# Properties predicted by machine learning for possibly hypothetical materials

With an ML model of a dielectric-dependent hybrid + SOC, we obtain for the PbSnO3/Ba0.5Sr0.5ZrO3 heterojunction grown on KNbO3(001) (remark: this method failed a lab check) a conduction band step from PbSnO3 to Ba0.5Sr0.5ZrO3 of 1.55 eV.

Calculations on an Y dopant on an Ag site in AgGaTeSe (space group Cc) with ML-r2SCAN+rVV10 with HSE06 band edges (remark: further charges may be stable) yield a (+1/0) charge transition level above the VBM of 1.18 eV.

Calculations on SrAcAlS4 (space group P21/m) with ML-r2SCAN+rVV10 yield an isotropic average of the lattice thermal conductivity tensor at 300 K without isotopic disorder (phonon Boltzmann equation, r2SCAN meta-GGA) of 1.04 W/(m K).

With ML-r²SCAN, we obtain for ScZr2N3 (space group P1) a bulk elastic modulus of 245 GPa.